Values estimated by a neural network for materials that may not exist.

At the ML-HSEsol level, the magnesium cadmium oxide Mg₄CdO₅ (I4̄) shows a net spin moment of 0.000 μB per atom.
At the ML-r2SCAN+U level, the thallium copper cobalt fluoride Tl₂CuCoF₆ (P4/mmm) shows a net spin moment of 0.004 μB per atom.